Output of a DFT surrogate (not calculations)

crystal & symmetry & method & total infrared intensity [km/mol] \\
\hline
SrBiSbO$_6$ & P$\bar{3}$1c & ML-r²SCAN & 5255 \\
K$_2$Se$_2$O$_7$ & C2/c & ML-r²SCAN & 3511 \\